Estimates, from a fitted model

# ML-estimated E_g [eV]; ML-estimated mean atomic volume [Å³]
CsSb$_{0.8}$Bi$_{0.2}$S$_2$O$_8$: 4.09, 16.1
Ba4As2Te: 1.05, 38
RbSmSnSe$_4$: 1.89, 32
Na$_9$AsP$_4$S$_{16}$ (#18): 3.02, 23
RbCdPO4: 4.84, 15.1
Ca$_{1.2}$Ba$_{0.8}$ZnP$_2$: 1.48, 25
K$_{1.96}$Cs$_{0.04}$ReH$_9$: 5.70, 12.4
SrCeNiSe3: 1.16, 25
Na$_2$SiAl$_2$S$_6$: 4.02, 23
SiAg2Bi2Se6: 0.98, 25
CuSnH8Cl6O4: 2.87, 14.4
Al$_{0.15}$Ga$_{0.85}$Te: 1.69, 30
Rb$_2$AgBiBr$_{3.22}$I$_{2.78}$: 2.04, 38
EuGa$_2$SnS$_6$: 2.16, 23
Zn0.7Cu0.3O: 2.24, 11.0
H$_{0.06}$Pb$_{0.94}$C$_8$N$_6$: 3.94, 15.7
V$_2$BaAg$_2$CuO$_8$: 1.88, 13.6
Ti0.06V1.94O3: 0.49, 10.0
Ba3HfSb2Se8: 1.08, 30
SrPt(PO4)2: 2.50, 12.7
Li$_2$Lu$_2$S$_6$Sn (#9): 2.54, 21
Si$_{0.2}$TePb$_{0.8}$: 0.52, 32
CdCl$_{1.92}$I$_{0.08}$: 5.61, 26
Na$_{1.5}$K$_{1.5}$VS$_4$: 2.12, 26